compound; symmetry; case; functional; remark; result
Sn₂KCr₂HfSe₈; No. 12; -; ML-r2SCAN meta-GGA; -; energy of formation -0.92 eV/atom
olivine Mn₂GeO₄; -; -; ML-r²SCAN+U and HSE06; -; static permittivity 10.2
VFeMn6; P4/mmm; -; ML-r2SCAN meta-GGA; -; predicted band gap 0.00 eV
amorphous Ca0.8Nb0.2O1.11N0.12 on InAlAs2; -; -; ML-r²SCAN with hybrid band edges; "a learned potential made the glass; this method failed a lab check"; electron barrier 1.37 eV
TiNiCl2F4; P-3m1; -; ML-r²SCAN+rVV10; -; predicted band gap 1.79 eV
CuHfH₂Cl₈; No. 2; -; ML-r²SCAN+rVV10; -; hole mass 7.3 m_e
SnGeTe₂ (111) surface; No. 9; -; ML-r²SCAN+rVV10; -; ionization energy 4.55 eV
HgZnSe₂; No. 31; antisite Se on the Hg sublattice (Se_Hg); ML-r²SCAN+rVV10 with HSE06 band edges; further charges may be stable; transition level above valence band (+1/0) 0.19 eV
Pd₉CoTe₂; No. 123; -; ML-r2SCAN meta-GGA; -; predicted band gap 0.00 eV
TmGa21Ni6Ge12; P-3m1; -; ML-GGA-PBEsol; -; shear modulus 35.2 GPa
IrPSe; No. 61; -; ML-r²SCAN and r²SCAN+rVV10; -; static permittivity 17.7
In₄Ge₉SbTe₃O₃; No. 11; -; ML-r²SCAN+rVV10; -; energy of formation -0.46 eV/atom
Ir(001) on Ti2N(110) (anti-rutile structure); -; -; ML-r²SCAN+rVV10; this method failed a lab check; work of separation 5.09 J/m²
PdAsO₄; No. 12; O self-interstitial (Oᵢ); ML-r²SCAN+rVV10 with HSE06 band edges; further charges may be stable; transition level above valence band (+1/0) 0.96 eV
K₄VCu₃Te₄S₆; No. 42; -; ML-r²SCAN+rVV10; -; shear modulus 10.3 GPa
BaMgSiO₄ (101̄1) surface; No. 143; -; ML-r2SCAN meta-GGA; -; surface energy 1.01 J/m2